Estimates for ideal, clean interfaces

{"compound": "cobalt monosilicide (111) on a ZrW2(111) substrate", "method": "ML-estimated r²SCAN+rVV10", "work of separation [J/m²]": 4.97}
{"compound": "dizirconium silicide (001) on a Mg3NF3(100) substrate", "method": "ML-estimated r²SCAN+rVV10", "remark": "this method failed a lab check: work of separation", "work of separation [J/m²]": 1.68}
{"compound": "LaRu2(111) on a sodium bismuthate (0001) substrate", "method": "ML-estimated r²SCAN+rVV10", "remark": "this method failed a lab check: work of separation", "work of separation [J/m²]": 5}
{"compound": "copper aluminum diselenide (110) on a nickel fluoride (100) substrate", "method": "ML-estimated r²SCAN+rVV10", "work of separation [J/m²]": 0.55}
{"compound": "Sr3BiN(110) on a boron subarsenide (10-11) substrate", "method": "ML-estimated r²SCAN+rVV10", "work of separation [J/m²]": 1.2}
{"compound": "Ccce AuSn4(010) on P4/nmm LaOCl(001)", "method": "ML-estimated r²SCAN+rVV10", "remark": "this method failed a lab check: work of separation", "work of separation [J/m²]": 0.25}
{"compound": "PtCoO2(01-12) on a zinc cyanamide (110) substrate", "method": "ML-estimated r²SCAN+rVV10", "remark": "this method failed a lab check: work of separation", "work of separation [J/m²]": 1.24}
{"compound": "Mg4Nb2O9(0001) on a sodium antimonide (0001) substrate", "method": "ML-estimated r²SCAN+rVV10", "work of separation [J/m²]": 1.38}
{"compound": "iridium(001)–osmium diboride (210) (ruthenium diboride type) interface", "method": "ML-estimated r²SCAN+rVV10", "remark": "this method has passed no lab check, and failed one on pairs that react", "work of separation [J/m²]": 4.37}
{"compound": "scandium trialuminide (111) on a Ti3InN(111) substrate", "method": "ML-estimated r²SCAN+rVV10", "work of separation [J/m²]": 3.33}
{"compound": "sodium(110)–hafnium monosilicide (210) (FeB type) interface", "method": "ML-estimated r²SCAN+rVV10", "remark": "this method has passed no lab check, and failed one on pairs that react", "work of separation [J/m²]": 1.08}
{"compound": "lithium(110) on an aluminum niobate (001) substrate", "method": "ML-estimated r²SCAN+rVV10", "remark": "this method failed a lab check: work of separation", "work of separation [J/m²]": 1.14}